compound & theory & remark & work of separation W$_{sep}$ without relaxation [J/m2] \\
\hline
PbY on amorphous ZrO2 & ML-r2SCAN & a learned potential made the glass & 2.76 \\
Zn$_{3}$Ni/a-SiO$_{2}$ interface & ML-r2SCAN & a learned potential made the glass & 0.15 \\
Mn$_{3}$Ir/a-SiO$_{2}$ interface & ML-r2SCAN & a learned potential made the glass & 1.11 \\
Ir3Nb on amorphous Al2O3 with 7 O/nm² between them & ML-r2SCAN & a learned potential made the glass & 2.41 \\
FeAg/a-HfO$_{2}$ interface & ML-r2SCAN & a learned potential made the glass & 0.55 \\
Zr3Ir on amorphous ZrO2 & ML-r2SCAN & a learned potential made the glass & 3.95 \\
crystalline Zr$_{3}$TaN$_{4}$/a-ZrO$_{2}$ interface & ML-r2SCAN & a learned potential made the glass & 1.98 \\
crystalline Sn/a-HfSiO$_{4}$ interface & ML-r2SCAN & a learned potential made the glass & 0.26 \\
Hf$_{3}$Ta/a-ZrO$_{2}$ interface, with 4.5 O/nm² at the interface & ML-r2SCAN & a learned potential made the glass & 3.93 \\
MgY/a-HfO$_{2}$ interface & ML-r2SCAN & a learned potential made the glass & 2.94 \\
largely disordered Ni$_{3}$Zr/a-HfO$_{2}$ interface, with 4.5 O/nm² at the interface & ML-r2SCAN & a learned potential made the glass & 3.71 \\
largely disordered Ca$_{3}$Ni/a-HfSiO$_{4}$ interface & ML-r2SCAN & a learned potential made the glass & 2.91 \\
crystalline AlN on amorphous ZrO2 & ML-r2SCAN & a learned potential made the glass & 3.13 \\
largely disordered Hf$_{3}$Pt/a-ZrO$_{2}$ interface, with 7 O/nm² at the interface & ML-r2SCAN & a learned potential made the glass & 4.10 \\
CdLa/a-Al$_{2}$O$_{3}$ interface & ML-r2SCAN & a learned potential made the glass & 2.49 \\
largely disordered NiTl/a-ZrO$_{2}$ interface & ML-r2SCAN & a learned potential made the glass & 0.49 \\
NiSi3 on amorphous ZrO2 & ML-r2SCAN & a learned potential made the glass & 1.87 \\
crystalline V$_{3}$ScN$_{4}$/a-HfO$_{2}$ interface & ML-r2SCAN & a learned potential made the glass & 1.77 \\
crystalline AlHf/a-SiO$_{2}$ interface & ML-r2SCAN & a learned potential made the glass & 2.26 \\
CoSi/a-ZrO$_{2}$ interface, with 2 O/nm² at the interface & ML-r2SCAN & a learned potential made the glass & 2.61 \\
AgW/a-ZrO$_{2}$ interface, with 7 O/nm² at the interface & ML-r2SCAN & a learned potential made the glass & 2.47 \\
PdSi/a-HfSiO$_{4}$ interface & ML-r2SCAN & a learned potential made the glass & 0.78 \\
RuZr/a-HfSiO$_{4}$ interface & ML-r2SCAN & a learned potential made the glass & 2.27 \\
MoV/a-SiO$_{2}$ interface & ML-r2SCAN & a learned potential made the glass & 2.03 \\